# Approximate values from a learned model (not first-principles results)

crystal  functional  density (d) [g/cm^3]
As₁₈S₈₂ glass (at.%)  an ML model of a learned potential  2.40
Si₀.₆₅Al₀.₃₅O₁.₁₁₁N₀.₄₇₆ glass  an ML model of a learned potential  2.68